iron(II) niobate (FeNb2O6) (space group C2/m, monoclinic) | ML-HSE06, on the structure from r²SCAN+U | high-frequency dielectric constant (HSE06) 4.67
CoFe6O16S2 (space group C2, monoclinic) | ML-r²SCAN+U and HSE06 | electronic contribution to the dielectric constant 3.98
AgHg2InS4 (space group Pbca, orthorhombic) | ML-r2SCAN | electronic contribution to the dielectric constant from r2SCAN 7.63
C16H32N4O8S2 (space group P-1, triclinic) | ML-r2SCAN | electronic contribution to the dielectric constant 2.54
Fe3O8SiZn2 (space group Pnma, orthorhombic) | ML-HSE06 | electronic contribution to the dielectric constant 4.23
LiAg3C2O6 (space group P63/mcm) | ML-r2SCAN | electronic contribution to the dielectric constant from r2SCAN 3.93
lithium hafnate (Li2HfO3) (space group C2/c, monoclinic) | ML-r2SCAN | electronic contribution to the dielectric constant 3.71
GeRu2Ti (space group Fm-3m, cubic) | ML-HSE06 | electronic contribution to the dielectric constant 22.9
Cs2Ge2 (space group P42/m) | ML-r2SCAN | electronic contribution to the dielectric constant from r2SCAN 6.65
HIn2K5LiNS5 (space group P-1, triclinic) | ML-r2SCAN | electronic contribution to the dielectric constant 3.54
NaSiOF3 (space group P21/c) | ML-r²SCANh | electronic contribution to the dielectric constant 1.97
BaYO2I (space group P2/c) | ML-HSE06 | electronic contribution to the dielectric constant 3.71
Bi3HfNbO9 (space group Cmc21) | ML-r2SCAN | electronic contribution to the dielectric constant 5.62
Co3As3N7 (space group P2/c) | ML-HSE06 | electronic contribution to the dielectric constant 6.40
AlCuF10HgKNa (space group Cm, monoclinic) | ML-HSE06 | electronic contribution to the dielectric constant 2.39
Ga3O6V (space group Pca21, orthorhombic) | ML-r²SCAN+U and HSE06 | electronic contribution to the dielectric constant 3.91